Hf₈CP₂ (C2/m); ML-r2SCAN meta-GGA; ρλ 26.0 ×10⁻¹⁶ Ω m²
Pd₃AgS₁₂ (P4/mmm); ML-r2SCAN meta-GGA; ρλ 36.2 ×10⁻¹⁶ Ω m²
Mg₂Pt₂InGa (Pmc2₁); ML-r2SCAN meta-GGA; ρλ 13.8 ×10⁻¹⁶ Ω m²
Mg₂NiZnN (Pm3̄m); ML-r2SCAN meta-GGA; ρλ 12.7 ×10⁻¹⁶ Ω m²
Ta5Nb2V (Pbam); ML-r2SCAN meta-GGA; ρλ 9.7 ×10⁻¹⁶ Ω m²
Y₂HfIn₆ (C2/m); ML-r2SCAN meta-GGA; ρλ 22.2 ×10⁻¹⁶ Ω m²
Zr₃Cr₂O (P4₁32); ML-r2SCAN meta-GGA; ρλ 39.5 ×10⁻¹⁶ Ω m²
La₄CuGe₃ (Pmm2); ML-r2SCAN meta-GGA; ρλ 35.6 ×10⁻¹⁶ Ω m²
Rh5Zn6Ga (Immm); ML-r2SCAN meta-GGA; ρλ 18.9 ×10⁻¹⁶ Ω m²
Ag2CuSn4 (R-3m); ML-r2SCAN meta-GGA; ρλ 11.0 ×10⁻¹⁶ Ω m²
Zr₆FeIr (I4/mmm); ML-r2SCAN meta-GGA; ρλ 14.4 ×10⁻¹⁶ Ω m²
Y₄ScBr₅ (Pmna); ML-r²SCAN+rVV10; ρλ 49.8 ×10⁻¹⁶ Ω m²
La₂MgPd₃Si₄ (P4̄m2); ML-r2SCAN meta-GGA; ρλ 16.3 ×10⁻¹⁶ Ω m²
YNiPb (P6₃mc); ML-r2SCAN meta-GGA; ρλ 19.2 ×10⁻¹⁶ Ω m²
As2Fe3Zn5 (P-4m2); ML-r2SCAN meta-GGA; ρλ 34.3 ×10⁻¹⁶ Ω m²
ScCoRuSi₂ (I4̄m2); ML-r2SCAN meta-GGA; ρλ 13.0 ×10⁻¹⁶ Ω m²
Pt2MnAl (Fm-3m); ML-r2SCAN meta-GGA; ρλ 8.8 ×10⁻¹⁶ Ω m²
Sr₂In₄Ga₂SiAg (P4̄m2); ML-r2SCAN meta-GGA; ρλ 25.4 ×10⁻¹⁶ Ω m²
NiPd₈Mn₂ (Immm); ML-r2SCAN meta-GGA; ρλ 16.8 ×10⁻¹⁶ Ω m²
WCuAl₂ (P4/mmm); ML-r2SCAN meta-GGA; ρλ 13.4 ×10⁻¹⁶ Ω m²
WZn3 (Pmmn); ML-r2SCAN meta-GGA; ρλ 19.2 ×10⁻¹⁶ Ω m²
Sr₂PdAu₃As₄ (P4̄m2); ML-r2SCAN meta-GGA; ρλ 21.2 ×10⁻¹⁶ Ω m²
Sr2ZnIn (Fm-3m); ML-r2SCAN meta-GGA; ρλ 15.7 ×10⁻¹⁶ Ω m²
Mg₅Zr₄Cr₃Fe₃Pt₃Rh₃ (P4/mmm); ML-r2SCAN meta-GGA; ρλ 28.5 ×10⁻¹⁶ Ω m²
Ba₄RuRh (C2/c); ML-r2SCAN meta-GGA; ρλ 39.6 ×10⁻¹⁶ Ω m²
Ba2Cd15Al2 (R-3m); ML-r2SCAN meta-GGA; ρλ 29.9 ×10⁻¹⁶ Ω m²
Zr₃ScTi₂Al₈V₆ (P4mm); ML-r2SCAN meta-GGA; ρλ 28.3 ×10⁻¹⁶ Ω m²
Sr₂CuAl₃ (Fmmm); ML-r2SCAN meta-GGA; ρλ 18.0 ×10⁻¹⁶ Ω m²
YV₂Cr₆CuSn₄ (R3m); ML-r2SCAN meta-GGA; ρλ 42.1 ×10⁻¹⁶ Ω m²
Ag3Zn6Al2 (C2/m); ML-r2SCAN meta-GGA; ρλ 12.1 ×10⁻¹⁶ Ω m²
Co₃Rh₂Pt₂ (C2/m); ML-r2SCAN meta-GGA; ρλ 9.8 ×10⁻¹⁶ Ω m²
MgPd₉Si₂ (P4/mmm); ML-r2SCAN meta-GGA; ρλ 14.0 ×10⁻¹⁶ Ω m²